Estimated by a model fitted to DFT

a LaGa2(10-12) [P6/mmm]/Y3Ge5(001) [Fdd2] junction was studied in ML-predicted r2SCAN+rVV10, where its work of separation equals 1.9 J/m². a Ti5Si4(100) [P41212]/TiGe2(010) [Fddd] junction was studied in ML-predicted r2SCAN+rVV10, where its work of separation equals 2.7 J/m². Pnma IrGe(001) on Pnma PtGe(011) was studied in ML-predicted r2SCAN+rVV10, where its work of separation equals 3.1 J/m². a Ti2N(111) [P42/mnm]/WC(10-10) [P-6m2] junction was studied in ML-predicted r2SCAN+rVV10, where its work of separation equals 5.1 J/m². Within ML-predicted r2SCAN+rVV10, an Ir2P(111) [Fm-3m]/CaCO3(0001) [R-3c] junction (remark: this method failed a lab check: work of separation) is found to have a work of separation of 0.6 J/m². a TiSi2(111) [Fddd]/La2BiO2(101) [I4/mmm] junction was studied in ML-predicted r2SCAN+rVV10, where its work of separation equals 1.2 J/m². Within ML-predicted r2SCAN+rVV10, a ThRh3(111) [Pm-3m]/TaO2(100) [P42/mnm] junction is found to have a work of separation of 2.4 J/m². Within ML-predicted r2SCAN+rVV10, a La(111) [Fm-3m]/PrCd(111) [Pm-3m] junction is found to have a work of separation of 1.8 J/m². Pnnm RuSb2(010) on P-4m2 HgCdTe2(112) [zincblende (110)] was studied in ML-predicted r2SCAN+rVV10, where its work of separation equals 0.6 J/m². Within ML-predicted r2SCAN+rVV10, a BaNbO3(100) [Pm-3m]/SrHg(111) [Pm-3m] junction is found to have a work of separation of 1.4 J/m². Within ML-predicted r2SCAN+rVV10, a PdTe2(0001) [P-3m1]/Zr3GeO8(001) [I-42m] junction (remark: this method failed a lab check: work of separation) is found to have a work of separation of 0.4 J/m². Within ML-predicted r2SCAN+rVV10, a PdHg(101) [P4/mmm]/TaGe2(10-11) [P6222] junction is found to have a work of separation of 2.1 J/m².